Estimates, from a fitted model

# ML-estimated static dielectric constant; ML-estimated formation enthalpy [eV/atom]; ML-estimated thermal conductivity [W/(m K)]; ML-estimated band gap energy [eV]; ML-estimated compression modulus [GPa]
As3O12SbSr3 [R-3] is 9.8 -2.3 1.78 4.2 75
O5Pb3Ti is 33.4 -1.9 1.59 2.9 29
B2Mn6Nb3O21Y3 is 19.7 -2.8 1.85 2.6 140
B2CoO4 is 7.3 -2.3 10.0 4.2 200
CuSiN2 is 10.8 -0.51 16.4 2.4 200
Li2CaP4O12 is 6.6 -2.7 1.89 8.2 59
Ge2Se16Sr3Yb6 is 15.2 -1.7 0.71 1.5 50
Cs3N6NbP2 is 11.8 -0.9 2.35 2.9 56